According to ML-r²SCAN+rVV10 shifted to the HSE06 gap, K5LiBr6 (space group C2/m) has a direct optical absorption onset E_onset at 10 μm⁻¹ of 6.47 eV.
At the ML-r²SCAN shifted to the HSE06 gap level, La3Fe3SnAuSe4S9 (space group P63) shows a direct optical absorption onset E_onset at 10 μm⁻¹ of 2.15 eV.
According to ML-r²SCAN+rVV10 shifted to the HSE06 gap, C6H18N4S6 (space group P21/c) has a direct optical absorption onset E_onset at 10 μm⁻¹ of 4.20 eV.
According to ML-r²SCAN+rVV10 shifted to the HSE06 gap, Ba11Nb3V3Se26 (space group C2/m) has a direct optical absorption onset E_onset at 10 μm⁻¹ of 1.50 eV.
According to ML-r²SCAN shifted to the HSE06 gap, CdAg12SnS10 (space group Pmn21) has a direct optical absorption onset E_onset at 10 μm⁻¹ of 2.46 eV.
According to ML-r²SCAN+rVV10 shifted to the HSE06 gap, K2Au2Cl5 (space group P21/m) has a direct optical absorption onset E_onset at 10 μm⁻¹ of 0.97 eV.
At the ML-r²SCAN+rVV10 shifted to the HSE06 gap level, AuTeCl (space group P21/c) shows a direct optical absorption onset E_onset at 10 μm⁻¹ of 1.85 eV.
At the ML-r²SCAN shifted to the HSE06 gap level, SiAg3Sb3O9 (space group P42nm) shows a direct optical absorption onset E_onset at 10 μm⁻¹ of 3.46 eV.
At the ML-r²SCAN+U shifted to the HSE06 gap level, CsNiPdF6 (space group C2) shows a direct optical absorption onset E_onset at 10 μm⁻¹ of 4.32 eV.
At the ML-r²SCAN shifted to the HSE06 gap level, LiAcTiO4 (space group P4/nmm) shows a direct optical absorption onset E_onset at 10 μm⁻¹ of 5.15 eV.
According to ML-r²SCAN shifted to the HSE06 gap, Cs3ZnGeF9 (space group Pnma) has a direct optical absorption onset E_onset at 10 μm⁻¹ of 9.11 eV.
According to ML-r²SCAN shifted to the HSE06 gap, NaF3 (space group P-3c1) has a direct optical absorption onset E_onset at 10 μm⁻¹ of 4.34 eV.